Surrogate-model predictions

P63/mmc Lu(10-10) on I222 Ag2BaSnSe4(010) by estimated r2SCAN+rVV10 (remark: this method failed a lab check: work of separation) -> work of separation 2.3 J/m²
I4/mcm Cr5B3(101) on C2/c BiO2(100) by estimated r2SCAN+rVV10 (remark: this method failed a lab check: work of separation) -> work of separation 3.3 J/m²